Values estimated by a neural network for known or invented materials (not calculations).

GeCrTe4 (P2/m) by ML-r²SCAN+rVV10 → plasma energy ħω_p 3.3 eV
La6N3BiS2 (Cmmm) by ML-r2SCAN meta-GGA → plasma energy ħω_p 2.7 eV
SrRhZn2 (Cmcm) by ML-r2SCAN meta-GGA → plasma energy ħω_p 4.2 eV
La₃AsS₂ (No. 71) by ML-r²SCAN+rVV10 → plasma energy ħω_p 4.7 eV